These calculated values have been blurred a little, so none is exact

When a pair made of Sr substituting for Hf and La substituting for Hf (SrHf–LaHf) in monoclinic ordered Hf$_{0.5}$Zr$_{0.5}$O$_2$ (#7) (an ordered alloy) is calculated with approximate hybrid DFT (HSE06), the binding energy (positive if they attract) (La_Hf(-1) + Sr_Hf(-2) → La_Hf–Sr_Hf(-3)) is -0.75 eV.
When a pair made of Si substituting for Hf and Sc substituting for Hf (SiHf–ScHf) in ferroelectric orthorhombic HfO$_2$ is calculated with approximate hybrid DFT (HSE06), the binding energy (positive if they attract) (between neutral defects) is 0.22 eV.
We ran approximate hybrid DFT (HSE06) on a pair made of a vacancy on the Si sublattice and P substituting for Si (VSi–PSi) in tetragonal HfSiO$_4$ (#141) (remark: P_Si–v_Si(-3) may not be converged; P_Si–v_Si can rearrange into a lower defect; v_Si(-4) may not be converged; v_Si can rearrange into a lower defect) and found that its binding energy (positive if they attract) (Fermi level at mid-gap) is 1.06 eV.
When Cd on Ga's site next to Li on Ga's site in wurtzite GaN (P63mc) is calculated with approximate hybrid DFT (HSE06), the binding energy (positive if they attract) (Cd_Ga(-1) + Li_Ga(-2) → Cd_Ga–Li_Ga(-3)) is -0.88 eV.
When Be on Al's site next to Be on Al's site in wurtzite AlN (P63mc) is calculated with approximate hybrid DFT (HSE06), the binding energy (positive if they attract) (Be_Al(-1) + Be_Al(-1) → Be_Al–Be_Al(-2)) is -0.23 eV.
We ran approximate hybrid DFT (HSE06) on a pair made of N substituting for O and In substituting for Ga (NO–InGa) in monoclinic Ga$_2$O$_3$ and found that its binding energy (positive if they attract) (between neutral defects) is 0.24 eV.
When C on Si's site next to S on Si's site in diamond cubic Si (Fd-3m) is calculated with approximate hybrid DFT (HSE06), the binding energy (positive if they attract) (between neutral defects) is 0.68 eV.
We ran approximate hybrid DFT (HSE06) on B on C's site next to a vacancy of C in C (Fd-3m) and found that its binding energy (positive if they attract) (B_C(-1) + v_C(+2) → B_C–v_C(+1)) is 3.19 eV.